Estimates for ideal, clean interfaces

surrogate r2SCAN+rVV10 gives Pca2$_1$ hafnium oxide (110) grown on Fm$\bar{3}$m strontium fluoride (110) a separation work of 1.4 J/m².

surrogate r2SCAN+rVV10 gives R$\bar{3}$m PtTe(0001) grown on F$\bar{4}$3m gallium arsenide (110) (remark: this method failed a lab check: work of separation) a separation work of 0.3 J/m².

surrogate r2SCAN+rVV10 predicts that Fd$\bar{3}$m ScNi$_2$(110) grown on P4/mbm Nb$_3$Si$_2$(110) has a separation work of 4.7 J/m².

surrogate r2SCAN+rVV10 predicts that the nickel(001)–gallium oxide (100) (β-gallia type) interface (remark: this method failed a lab check: a work of adhesion's change between two substrates) has an ideal work of separation (W$_{sep}$) of 1.2 J/m².

surrogate r2SCAN+rVV10 gives Fm$\bar{3}$m calcium fluoride (110) grown on F$\bar{4}$3m ScAuSn(110) a separation work of 1 J/m².

surrogate r2SCAN+rVV10 predicts that P6$_3$/mmc AuSn(10$\bar{1}$0) grown on C2/c bismuth dioxide (100) (remark: this method failed a lab check: work of separation) has a separation work of 1.8 J/m².

surrogate r2SCAN+rVV10 predicts that Pm$\bar{3}$n V$_3$Sn(100) grown on R$\bar{3}$m Ge$_4$As$_2$Te$_7$(0001) (remark: this method failed a lab check: work of separation) has a separation work of 2.2 J/m².

surrogate r2SCAN+rVV10 predicts that Pmn2$_1$ Te$_2$SO$_7$(010) grown on Fm$\bar{3}$m lithium antimonide (100) has a separation work of 1 J/m².

surrogate r2SCAN+rVV10 predicts that Cmcm LaRh(010) grown on Pnnm osmium diphosphide (101) (remark: this method failed a lab check: work of separation) has a separation work of 3 J/m².

surrogate r2SCAN+rVV10 predicts that Fd$\bar{3}$m ScNi$_2$(100) grown on Pnma dicalcium stannide (100) (remark: this method failed a lab check: work of separation) has a separation work of 2 J/m².

surrogate r2SCAN+rVV10 predicts that Im$\bar{3}$m molybdenum(110) grown on I4$_1$md tantalum arsenide (001) has a separation work of 5.1 J/m².

surrogate r2SCAN+rVV10 predicts that Fm$\bar{3}$m rubidium selenide (111) grown on P$\bar{3}$m1 barium magnesium niobate (0001) has a separation work of 1 J/m².